monoclinic CsTl3Sn4I12 (cesium thallium tin iodide) (space group C2/c, monoclinic) by ML-r2SCAN+rVV10 and r2SCAN => h⁺ polaron binding energy 40 meV